ML-r2SCAN+rVV10 gives Al₄PS₃Cl₃ in R-3m an atomization energy per atom of 4.20 eV/atom.

ML-r²SCAN predicts that SrFeAlSi₂ in I-4m2 has an atomization energy per atom of 4.16 eV/atom.

ML-r²SCAN predicts that CaNiRh2Na4 in R-3m has an atomization energy per atom of 2.64 eV/atom.

ML-r²SCAN predicts that Lu₃InTe₆ in C2/m has an atomization energy per atom of 4.10 eV/atom.

ML-r²SCAN predicts that Al₉N₁₀ in P-4 has an atomization energy per atom of 5.64 eV/atom.

ML-r²SCAN predicts that Sr₂CaLaRh in I-43m has an atomization energy per atom of 3.18 eV/atom.

ML-r2SCAN+rVV10 gives CdSrBr₄ in C2/m an atomization energy per atom of 3.18 eV/atom.

ML-r²SCAN predicts that Mg3Mn4Pb4 in Immm has an atomization energy per atom of 2.61 eV/atom.

ML-r²SCAN predicts that NbIr₂ in R-3 has an atomization energy per atom of 7.49 eV/atom.

ML-r²SCAN predicts that Ca₃CrN₄ in Pmn2₁ has an atomization energy per atom of 4.70 eV/atom.

ML-r²SCAN predicts that MgHfO6 in P4/mmm has an atomization energy per atom of 4.94 eV/atom.

ML-r2SCAN+rVV10 predicts that C7H9AuMo3N5O10 in P21/m has an atomization energy per atom of 5.03 eV/atom.